Estimates from a network trained on simulations for materials that may not exist (not first-principles results).

Q: What does ML-r²SCAN give for Na8TeSe3O8F16 (I4/m, No. 87)?
A: The mean electron mass is 4.3 m_e.

Q: What does ML-r2SCAN+U give for Li3Ga6Fe5Sn3O23 (P21/c, No. 14)?
A: The mean electron mass is 4.1 m_e.

Q: What does ML-r2SCAN+rVV10 give for CuHTe (P213, No. 198)?
A: The mean electron mass is 0.60 m_e.

Task: estimate the ML-r2SCAN+U result for SrVO2 (R-3m).
Answer: mean electron mass 0.95 m_e

Task: estimate the ML-r2SCAN, without spin-orbit coupling, over all directions result for Li16Cd7PdSi8Se24S8 (Cm, No. 8).
Answer: mean electron mass 4.2 m_e

Task: estimate the ML-r²SCAN result for CuSc2(V2O7)2 (P21/c, No. 14).
Answer: mean electron mass 14.5 m_e

Q: What does ML-r2SCAN+U give for KTiO(PO4)Cl (P4/nmm, No. 129)?
A: The mean electron mass is 8.8 m_e.

Task: estimate the ML-r2SCAN+rVV10 result for ZrSn2Se6 (Cmce, No. 64).
Answer: mean electron mass 0.43 m_e

Q: What does ML-r2SCAN+rVV10 give for Tl2FrSb2Br9 (P-3m1, No. 164)?
A: The mean electron mass is 0.39 m_e.

Q: What does ML-r2SCAN, without spin-orbit coupling, over all directions give for Ag8Cd16Al7BiSe32 (I-42m, No. 121)?
A: The mean electron mass is 0.162 m_e.

Q: What does ML-r2SCAN+rVV10 give for LiYTl3PBr10 (C2, No. 5)?
A: The mean electron mass is 1.07 m_e.

Task: estimate the ML-r²SCAN result for Ag16Ga8B8OS31 (P1).
Answer: mean electron mass 0.265 m_e

Task: estimate the ML-r²SCAN result for Ca6MgZn2As6 (Pcca).
Answer: mean electron mass 0.42 m_e

Task: estimate the ML-r²SCAN result for Cs2HfW3O12 (R-3m).
Answer: mean electron mass 1.28 m_e

Task: estimate the ML-r2SCAN+rVV10 result for C10H14Ag2I2N4Se2 (P21/c, No. 14).
Answer: mean electron mass 3.9 m_e

Q: What does ML-r²SCAN give for LaAg2VO5 (I4/mcm)?
A: The mean electron mass is 1.25 m_e.

Q: What does ML-r2SCAN+U give for RbSrUCl6 (P-31c, No. 163)?
A: The mean electron mass is 7.5 m_e.

Q: What does ML-r²SCAN give for AcNiTeO6 (P-31c, No. 163)?
A: The mean electron mass is 6.5 m_e.

Q: What does ML-r2SCAN+U give for CuNiMnO4 (P4322, No. 95)?
A: The mean electron mass is 1.82 m_e.

Q: What does ML-r²SCAN give for Na5La2Cu4SeF17 (P1, No. 1)?
A: The mean electron mass is 6.5 m_e.

Task: estimate the ML-r²SCAN result for TlYO2 (Ima2, No. 46).
Answer: mean electron mass 0.49 m_e

Task: estimate the ML-r2SCAN+rVV10 result for Mg8SeS4O3 (P63/m, No. 176).
Answer: mean electron mass 0.32 m_e

Q: What does ML-r2SCAN+U+rVV10 give for Bi2MnO4 (P21/c, No. 14)?
A: The mean electron mass is 0.83 m_e.

Q: What does ML-r²SCAN give for UFePbO6 (P-31c, No. 163)?
A: The mean electron mass is 4.5 m_e.